According to ML-r2SCAN, CaScIrO4 (C2/c, #15) has a hole mass of 2.13 m_e.

At the ML-r2SCAN+rVV10, averaged at 300 K level, Tl4SbAs3S12 (Pmmn, #59) shows a mean hole mass of 1.52 mₑ.

According to ML-r2SCAN, CaZn7O8 (P3m1, #156) has a hole mass of 2.80 m_e.

At the ML-r2SCAN+rVV10 level, Ba12AlGa2Se18 (P1, #1) shows a hole mass of 5.6 m_e.